Machine-learning estimates, not calculations

P63/mmc AuSn(10-11)/R-3m BaSiF6(11-20) junction by ML-r2SCAN+rVV10 (remark: this method failed a lab check: work of separation) → work of separation 0.3 J/m²
Mo(110)/Re-terminated ReB2(0001) by ML-r2SCAN+rVV10 (remark: this method has passed no lab check, and failed one on pairs that react) → work of separation 6.5 J/m²
P63/mmc CuS(0001)/I-42d MgGeP2(110) junction by ML-r2SCAN+rVV10 (remark: this method failed a lab check: work of separation) → work of separation 0.9 J/m²
P21/m TaS3(10-2) on P21/m Ta2Se3(10-1) by ML-r2SCAN+rVV10 → work of separation 0.4 J/m²
Fd-3m TiW(110) [bcc (110)]/Fd-3m LaMg2(100) junction by ML-r2SCAN+rVV10 → work of separation 2.5 J/m²
Pmmn RuB2(001)/Fm-3m ScAs(100) junction by ML-r2SCAN+rVV10 → work of separation 2.6 J/m²
Im-3m W(110) on C2/m Lu2Si2O7(010) by ML-r2SCAN+rVV10 (remark: this method failed a lab check: work of separation) → work of separation 1.3 J/m²
Fd-3m C(110)/Aea2 Si2CN4(100) junction by ML-r2SCAN+rVV10 → work of separation 2.4 J/m²
I41/amd Mo2N(001)/Pa-3 RuSe2(100) junction by ML-r2SCAN+rVV10 (remark: this method failed a lab check: work of separation) → work of separation 2.2 J/m²
P-3m1 PdTe2(0001)/Cmcm TiSi2(001) junction by ML-r2SCAN+rVV10 → work of separation 1.2 J/m²
P63mc InN(11-20)/P63/mmc MoS2(0001) junction by ML-r2SCAN+rVV10 → work of separation 0.5 J/m²
I-4 Zr3Te(101)/Pm-3m CoAl(110) junction by ML-r2SCAN+rVV10 → work of separation 2.7 J/m²
Pm-3m NbRh3(110)/C2/c BiO2(100) junction by ML-r2SCAN+rVV10 (remark: this method failed a lab check: work of separation) → work of separation 3.8 J/m²
I41md TaP(103) on Im-3m V(100) by ML-r2SCAN+rVV10 → work of separation 4.2 J/m²
Pm-3n V3Ge(111)/R-3m Pt3Te4(0001) junction by ML-r2SCAN+rVV10 → work of separation 2.7 J/m²
P6422 TaSi2(10-10)/P63/mmc RhTe(10-10) junction by ML-r2SCAN+rVV10 → work of separation 2.2 J/m²
C2/c Ta6S(10-1)/P63/mmc Tm(0001) junction by ML-r2SCAN+rVV10 → work of separation 3.1 J/m²
Pm-3m LaMg(100)/F-43m SiC(110) junction by ML-r2SCAN+rVV10 (remark: this method failed a lab check: work of separation) → work of separation 2.8 J/m²
P63/mmc Ti3SiC2(0001)/P6/mmm YbSi2(10-11) junction by ML-r2SCAN+rVV10 → work of separation 3.4 J/m²
Fm-3m LiF(100) on Im-3 IrP3(100) by ML-r2SCAN+rVV10 → work of separation 0.3 J/m²
Pm-3m NdZn(111)/Fm-3m Cu(100) junction by ML-r2SCAN+rVV10 → work of separation 2.6 J/m²
F-43m InP(100)/P4/nmm LaOCl(001) junction by ML-r2SCAN+rVV10 → work of separation 0.6 J/m²
P-6m2 WN(10-10) on Fm-3m NaBr(110) by ML-r2SCAN+rVV10 (remark: this method failed a lab check: work of separation) → work of separation 0.3 J/m²
P63/mmc Pt2Si3(10-10)/Pm-3m CoAl(100) junction by ML-r2SCAN+rVV10 → work of separation 4.9 J/m²
Immm CsS(010) on P-3m1 La2O3(0001) by ML-r2SCAN+rVV10 → work of separation 0.5 J/m²
P63/mcm Zr5Si3(10-10)/P-6m2 MoP(0001) junction by ML-r2SCAN+rVV10 → work of separation 4.8 J/m²
P63/mcm Nb5N6(0001) on Fm-3m Cs2GeF6(111) by ML-r2SCAN+rVV10 (remark: this method failed a lab check: work of separation) → work of separation 0.8 J/m²
P-62m TaN(11-20)/Cmc21 WP2(010) junction by ML-r2SCAN+rVV10 → work of separation 1.3 J/m²
Fm-3m YH2(110)/Fm-3m SrF2(110) junction by ML-r2SCAN+rVV10 (remark: this method failed a lab check: work of separation) → work of separation 0.8 J/m²
P-421c Pd4S(100)/Cmcm YSi(001) junction by ML-r2SCAN+rVV10 → work of separation 3.8 J/m²
P6/mmm HfB2(0001)/R-3 CrBr3(0001) junction by ML-r2SCAN+rVV10 (remark: this method failed a lab check: work of separation) → work of separation 1.6 J/m²
I4/mmm Ca4As2O(101)/F-43m ZnTe(100) junction by ML-r2SCAN+rVV10 → work of separation 1 J/m²